Estimated by a model fitted to DFT

HgIn(01-12) (R-3m)/zirconium monosulfide (001) (P4/nmm) by ML-r2SCAN+rVV10 => work of separation 0.7 J m-2
silver gallium telluride (101) (I-42d)/zirconia(111) (Fm-3m) by ML-r2SCAN+rVV10 => work of separation 0.4 J m-2